{"compound": "CaIn2S4", "space_group": "Fddd", "system": "Mg on Ca's site", "method": "ML-r2SCAN+rVV10 with HSE06 band edges", "remark": "further charges may be stable", "transition level above valence band (0/-1) [eV]": 3.15}
{"compound": "Na2Mg2OS2", "space_group": "I4/mmm", "system": "Na vacancy", "method": "ML-hybrid DFT (HSE06)", "remark": "further charges may be stable", "transition level above valence band (0/-1) [eV]": 0.40}